Approximate values from a learned model for real and hypothetical materials (not simulated directly)

At the ML-r²SCAN level, ZnSiO3 in P2_1/c, No. 14 shows a direction-averaged phonon thermal conductivity of the isotopically pure crystal at 300 K from the Boltzmann transport equation with r2SCAN of 3.16 W m-1 K-1.

At the ML-r²SCAN+D3 level, a-Ge5Sb7Te47Se41 (at.%) (remark: a learned potential made the glass) shows an E_form of 0.03 eV atom⁻¹.